A fitted model's guesses for known or invented materials

formula & space group & system & theory & remark & result \\
\hline
SnCoCr$_{2}$ & Imm2 & Co_Cr–Cr_Co double antisite, charge: 0 & ML-DFT (r2SCAN) & - & energy to exchange two nearby atoms 0.24 eV \\
rock-salt KF(100) contacted by monoclinic Nb$_{6}$C$_{5}$(021) & - & - & ML-r2SCAN+rVV10 with HSE06 band edges & this method failed a lab check & electron barrier 1.58 eV \\
Si12H12Cl6O2 & P21/c & - & ML-r2SCAN+rVV10 & - & hole mass 2.40 m_e \\
molybdenum dinitride(100) & Fd$\bar{3}$m & from the bulk band edges & ML-DFT (r2SCAN) & - & ionization energy 5.84 eV \\
magnesium telluromolybdate & P2$_{1}$2$_{1}$2 & Te-on-Mg antisite defect (TeMg), growth conditions most conducive to defect formation & ML-r2SCAN+rVV10 with HSE06 band edges & further charges may be stable & formation energy with Fermi level in mid gap 0.88 eV \\
glassy bismuth aluminum tantalum oxide (Bi$_{0.67}$Al$_{0.29}$Ta$_{0.04}$O$_{1.54}$) & - & - & ML-r2SCAN+rVV10 & a learned potential made the glass & density 7.39 g/cm³ \\
CdZnY$_{2}$Sr$_{2}$O$_{8}$ & P$\bar{3}$ & - & ML-DFT (r2SCAN) & without LO-TO splitting & highest zone-center phonon 686 cm⁻¹ \\
antifluorite Li$_{2}$O(111) grown on orthorhombic AgCuS(100) & - & - & ML-r2SCAN+rVV10 with HSE06 band edges & - & valence offset (film less substrate) -1.23 eV \\
PtSn2 on Si(111), with segregated Li & - & - & ML-r2SCAN with HSE06 band edges & this method failed a lab check & electron barrier 0.62 eV \\
YLaF$_{6}$(121) & P4$_{2}$/m & from the bulk band edges & ML-hybrid DFT (HSE06) & - & ionization energy 10.41 eV \\
Na3SbSCl2 & I4/mmm & at 300 K & ML-DFT (r2SCAN) & - & isotopically pure lattice thermal conductivity 1.47 W/(m K) \\
ZnO/Ga$_{0.25}$Al$_{0.75}$N heterostructure grown on ZnO(0001) & - & - & ML-HSE06+SOC & this method failed a lab check & electron barrier from the first layer into the second 1.22 eV \\
RhTi$_{3}$Sc$_{2}$Gd$_{3}$O$_{15}$ & Pbam & - & ML-hybrid DFT (HSE06) & - & predicted band gap 3.37 eV \\
Sc$_{14}$As$_{6}$Se$_{3}$S$_{9}$ & P2/m & - & ML-DFT (r2SCAN) & - & predicted band gap 0.00 eV \\
CuBi$_{5}$S$_{8}$ & P2/m & at 300 kelvin & ML-r2SCAN+rVV10 & - & isotopically pure lattice thermal conductivity 0.96 W/(m K) \\
Na$_{3}$SbO$_{3}$ & I$\bar{4}$3m & interstitial Au atom (Au$_\text{i}$) & ML-DD-RSH-CAM & further charges may be stable & transition level above valence band (+1/0) 3.35 eV \\